Values estimated by a neural network for real and hypothetical materials (not simulated directly)

ML-r²SCAN run on Sc₃AuC₂ (P6₃/mmc) finished: electrical resistivity at 300 K = 44.6 μΩ·cm
ML-r²SCAN run on SmPtSn (P6̄2m) finished: electrical resistivity at 300 K = 34.7 μΩ·cm
ML-r²SCAN run on Ti₂CdC MAX phase finished: electrical resistivity at 300 K = 15.4 μΩ·cm
ML-r²SCAN run on Fe₂Rh₅Pt (I4/mmm) finished: electrical resistivity at 300 K = 14.2 μΩ·cm
ML-PBEsol+SOC run on LiCu2Sb (Fm-3m) finished: electrical resistivity at 300 K = 20.1 μΩ·cm
ML-PBEsol run on Pb₅Ir (Amm2) finished: electrical resistivity at 300 K = 70 μΩ·cm
ML-r²SCAN run on Co₇Pt (P3̄m1) finished: electrical resistivity at 300 K = 4.49 μΩ·cm
ML-r²SCAN run on Sn2S (P63/mmc) finished: electrical resistivity at 300 K = 50 μΩ·cm